ML-DFT-r2SCAN gives As12P2Se9S14 (space group Pmc2_1) an electronic permittivity by r2SCAN of 7.7.
ML-DFT-r2SCAN gives CsRaSr2Mg7Al9N16 (space group P1) an electronic permittivity by r2SCAN of 4.9.
ML-DFT-HSE06 predicts that Cd(BF4)2 (space group P-3m1) has an electronic permittivity of 1.9.
ML-DFT-r2SCAN predicts that Cd2GeS4 (space group I-42m) has an electronic permittivity by r2SCAN of 5.1.
ML-r2SCANh predicts that MgTe3O8 (space group C2/c) has an electronic permittivity of 4.2.
ML-DFT-HSE06 gives Fe2SiO4 (space group R-3) an electronic permittivity of 3.8.
ML-DFT-r2SCAN gives lanthanum vanadate (space group I4_1/a) an electronic permittivity by r2SCAN of 4.5.
ML-HSEsol gives Tl2SeI6 (space group I4/m) an electronic permittivity of 7.5.
ML-DFT-HSE06 gives MgZrMnSiO6 (space group P-1) an electronic permittivity of 3.4.
ML-DFT-HSE06 predicts that Zr4O11H6 (space group P622) has an electronic permittivity of 3.6.
ML-DFT-r2SCAN gives K2Mg(NH2)4 (space group P-1) an electronic permittivity of 2.5.
ML-DFT-HSE06 gives FeGeN2 (space group Pna21) an electronic permittivity of 6.1.
ML-DFT-HSE06 predicts that CsRbDy6SeO15 (space group P2/c) has an electronic permittivity of 3.4.
ML-DFT-HSE06 gives LuAl(BO3)2 (space group P2_1) an electronic permittivity of 3.1.
ML-DFT-HSE06 predicts that IrMn(SCN)3·3H2O (space group P-3) has an electronic permittivity of 3.3.
ML-DFT-HSE06 predicts that Tm2S3 (space group Ia-3) has an electronic permittivity of 5.1.
ML-r2SCANh gives MgGa2SiP4 (space group I-4) an electronic permittivity of 8.
ML-DFT-HSE06 gives CsY(CO3)2 (space group Pbam) an electronic permittivity of 2.6.
ML-r2SCAN+rVV10 and HSE06 predicts that gallium tin selenide (Ga4SnSe7) (space group Pc) has an electronic permittivity of 6.7.
ML-HSE06, on the structure from HSEsol predicts that AgIn2SbTe2 (space group Cm) has an electronic permittivity in HSE06 of 11.
ML-r2SCANh predicts that zirconium tin oxide (Zr7SnO16) (space group P1) has an electronic permittivity of 4.6.
ML-DFT-HSE06 gives Ba2RaWN4 (space group Fddd) an electronic permittivity of 5.2.
ML-DFT-r2SCAN predicts that YBSe3 (space group P2_1/c) has an electronic permittivity by r2SCAN of 7.4.
ML-DFT-HSE06 gives magnesium titanium oxide (MgTi4O8) (space group P-1) an electronic permittivity of 4.8.
ML-r2SCAN+U and HSE06 gives Fe(RuO3)F (space group P2_1/c) an electronic permittivity of 6.9.
ML-r2SCAN and r2SCAN+rVV10 predicts that Cd(H2PO4)2·2H2O (space group P2_1/c) has an electronic permittivity of 2.5.
ML-DFT-HSE06 predicts that Fr3CsSn2S3O (space group P-1) has an electronic permittivity of 4.0.
ML-DFT-HSE06 gives beryllium sulfide (BeS2) (space group Pa-3) an electronic permittivity of 6.9.
ML-DFT-r2SCAN gives holmium indium lead sulfide (Ho2In2PbS7) (space group P1) an electronic permittivity of 7.3.
ML-DFT-r2SCAN gives rubidium lanthanum molybdenum oxide (RbLaMo2O8) (space group C2/m) an electronic permittivity by r2SCAN of 3.4.
ML-DFT-r2SCAN gives MgZnGaTaN4 (space group Cm) an electronic permittivity by r2SCAN of 5.6.
ML-r2SCANh gives calcium titanium silicate (space group Pmn2_1) an electronic permittivity of 3.7.